Properties predicted by machine learning for possibly hypothetical materials (not first-principles results)

We ran ML-HSE06 on Sr2CuSi2O7 (P-421m) and found that its estimated VBM–CBM gap is 3.8 eV.

When Rb2CuCl7 (I4/mmm, no. 139) is calculated with ML-HSE06, the estimated VBM–CBM gap is 1.6 eV.

We ran ML-HSE06 on Y2NiSiO6 (Pna21, no. 33) and found that its estimated VBM–CBM gap is 4.8 eV.

We ran ML-HSE06 on SrCoV2O7 (P2/m) and found that its estimated VBM–CBM gap is 3.4 eV.

We ran ML-HSE06 on C6H14Cl2MnN2O4 (P21, no. 4) and found that its estimated VBM–CBM gap is 5.4 eV.

We ran ML-HSE06 on CuMnF6 (P-1, no. 2) and found that its estimated VBM–CBM gap is 3.4 eV.

We ran ML-HSE06 on KAu3Ge2 (Cmcm, no. 63) and found that its estimated VBM–CBM gap is 0.0 eV.

When Na2CaO2 (P21/c, no. 14) is calculated with ML-DD-r2SCANH with spin-orbit coupling, the estimated VBM–CBM gap is 5.6 eV.

We ran an ML model of an optimally tuned hybrid with spin-orbit coupling on CaYHoTe4 (Pnma, no. 62) (remark: 4f levels left out) and found that its estimated VBM–CBM gap is 1.6 eV.

We ran ML-GW (G0W0 from r2SCAN) on ZnWO4 (zinc tungsten oxide) (P1, no. 1) and found that its estimated VBM–CBM gap is 4.6 eV.

When Rb2ZrGe2O7 (P21/m) is calculated with ML-HSE06, the estimated VBM–CBM gap is 5.6 eV.

We ran ML-HSE06 on Ca15GaGe4P7 (P21/c, no. 14) and found that its estimated VBM–CBM gap is 0.7 eV.

We ran ML-HSE06 on ZnSnO3 (zinc tin trioxide) (C2/c, no. 15) and found that its estimated VBM–CBM gap is 3.0 eV.

We ran ML-HSE06 on Pd2Ir8Ge (C2/m) and found that its estimated VBM–CBM gap is 0.0 eV.

When Cs3AlSnRh3AuO10 (Cc, no. 9) is calculated with ML-HSE06, the estimated VBM–CBM gap is 2.6 eV.

When DyCuW2O8 (P2/c, no. 13) is calculated with ML-HSE06 (remark: 4f levels left out), the estimated VBM–CBM gap is 2.2 eV.